Surrogate-model predictions

| crystal | theory | remark | result |
|---|---|---|---|
| film of bcc Cr(111) on γ′-Cu3Al(021) | surrogate r2SCAN+rVV10 | - | work of separation per unit area 3.16 J/m2 |
| film of β-Mo2N(001) on D022 NbGa3(001) | surrogate r2SCAN+rVV10 | - | work of separation per unit area 3.16 J/m2 |
| film of cubic BeS(111)A on trigonal CaMg2N2(0001) | surrogate r2SCAN+rVV10 | - | work of separation per unit area 2.03 J/m2 |
| film of cubic ZnSe(110) on orthorhombic CoAsS(010) | surrogate r2SCAN+rVV10 | - | work of separation per unit area 0.67 J/m2 |
| film of cubic LaRh2(111) on L12 HfIr3(100) | surrogate r2SCAN+rVV10 | - | work of separation per unit area 3.92 J/m2 |
| film of hexagonal Ta3AlC2(0001) on cubic FeRh(100) | surrogate r2SCAN+rVV10 | - | work of separation per unit area 4.69 J/m2 |
| film of orthorhombic PtGe2(010) on tetragonal TaP(001) | surrogate r2SCAN+rVV10 | - | work of separation per unit area 3.46 J/m2 |
| Au(001) on Sr-ended SrSnO3(010) (orthorhombic perovskite structure) | surrogate r2SCAN+rVV10 | this method failed a lab check: a work of adhesion's change between two substrates | interface separation energy 0.96 J/m2 |
| film of tetragonal BaO2(110) on rhombohedral Sr3P2O8(01-15) | surrogate r2SCAN+rVV10 | - | work of separation per unit area 0.8 J/m2 |
| P-6m2 WC(11-20) on Cmcm ZrGe2(001) | surrogate r2SCAN+rVV10 | - | work of separation per unit area 3.18 J/m2 |
| film of cubic RuAl(100) on hexagonal Sc2O2S(0001) | surrogate r2SCAN+rVV10 | this method failed a lab check: work of separation | work of separation per unit area 2 J/m2 |
| film of tetragonal Ba2Nb5O9(001) on rock-salt NdS(100) | surrogate r2SCAN+rVV10 | - | work of separation per unit area 2.03 J/m2 |
| Au(111)/KBr(110) stack | surrogate r2SCAN+rVV10 | this method failed a lab check: a work of adhesion's change between two substrates | interface separation energy 0.48 J/m2 |
| film of orthorhombic SrZrO3(010) on perovskite KMgH3(100) | surrogate r2SCAN+rVV10 | - | work of separation per unit area 0.9 J/m2 |
| film of monoclinic InTaO4(010) on HfO2(001) [Pbca] | surrogate r2SCAN+rVV10 | - | work of separation per unit area 2.64 J/m2 |
| CuPd(110) on Mg-ended MgB2(0001) (aluminium diboride structure) | surrogate r2SCAN+rVV10 | this method has passed no lab check, and failed one on pairs that react | interface separation energy 3.48 J/m2 |
| Pnma FeB(210) on F-43m GaAs(100) | surrogate r2SCAN+rVV10 | this method failed a lab check: work of separation | work of separation per unit area 1.47 J/m2 |
| P6/mmm HfB2(0001) on P63/mmc Cd(0001) | surrogate r2SCAN+rVV10 | - | work of separation per unit area 3.45 J/m2 |
| film of tetragonal V3B2(100) on cubic TaN(100) | surrogate r2SCAN+rVV10 | - | work of separation per unit area 4.93 J/m2 |
| film of cubic ThN(111) on orthorhombic CuTe(001) | surrogate r2SCAN+rVV10 | - | work of separation per unit area 1.89 J/m2 |
| film of cubic TiW(110) [bcc (110)] on tetragonal SrS2(001) | surrogate r2SCAN+rVV10 | this method failed a lab check: work of separation | work of separation per unit area 3.6 J/m2 |
| film of orthorhombic ScAlN2(100) [wurtzite (11-20)] on cubic ZnGa2O4(111) | surrogate r2SCAN+rVV10 | - | work of separation per unit area 3.17 J/m2 |
| film of NiAs-type RhTe(10-10) on hexagonal Sc5Si3(10-10) | surrogate r2SCAN+rVV10 | - | work of separation per unit area 2.49 J/m2 |
| Pt(111)/Zr-terminated ZrB2(0001) stack | surrogate r2SCAN+rVV10 | this method has passed no lab check, and failed one on pairs that react | interface separation energy 6.05 J/m2 |